Estimates for ideal, clean interfaces

Task: estimate the ML-estimated r2SCAN+rVV10 result for Cmcm SrSn(010) on Pmc21 AlGaN2(010) [wurtzite (10-10)] (remark: this method failed a lab check: work of separation).
Answer: ideal work of separation (W_sep) 1.57 J/m²

Q: What does ML-estimated r2SCAN+rVV10 give for I4/mcm Ta5Si3(110) on I-42d CuPN2(110) (remark: this method failed a lab check: work of separation)?
A: The ideal work of separation (W_sep) is 3.39 J/m².

Task: estimate the ML-estimated r2SCAN+rVV10 result for a Rh (001) coating on Zr-ended aluminium diboride-structured ZrB2 (0001) (remark: this method has passed no lab check, and failed one on pairs that react).
Answer: separation work 6.3 J/m²

Q: What does ML-estimated r2SCAN+rVV10 give for LaCd (111) on Hf3Ge2 (110)?
A: The ideal work of separation (W_sep) is 2.76 J/m².

Q: What does ML-estimated r2SCAN+rVV10 give for hexagonal NbN (10-10) on BaHI (001) (remark: this method failed a lab check: work of separation)?
A: The ideal work of separation (W_sep) is 0.29 J/m².

Q: What does ML-estimated r2SCAN+rVV10 give for TaNi2 (110) on ScB2 (10-11)?
A: The ideal work of separation (W_sep) is 3.99 J/m².

Task: estimate the ML-estimated r2SCAN+rVV10 result for Fm-3m La(111) on I4/mcm Cr5B3(112).
Answer: ideal work of separation (W_sep) 3.56 J/m²

Task: estimate the ML-estimated r2SCAN+rVV10 result for CuZn(110) on ZnO(11−20) (wurtzite structure) (remark: this method failed a lab check: a work of adhesion's change between two substrates).
Answer: separation work 1.26 J/m²

Task: estimate the ML-estimated r2SCAN+rVV10 result for PtTe2 (0001) on BaSiO3 (001) (remark: this method failed a lab check: work of separation).
Answer: ideal work of separation (W_sep) 0.33 J/m²

Q: What does ML-estimated r2SCAN+rVV10 give for TiN (100) on Ir3Ge7 (110)?
A: The ideal work of separation (W_sep) is 1.44 J/m².

Q: What does ML-estimated r2SCAN+rVV10 give for Hf(0001) on In2O3(110) (bixbyite structure) (remark: this method failed a lab check: a work of adhesion's change between two substrates)?
A: The separation work is 4.05 J/m².

Q: What does ML-estimated r2SCAN+rVV10 give for P63/mmc Pt2B(0001) on Im-3m Li(111)?
A: The ideal work of separation (W_sep) is 2.96 J/m².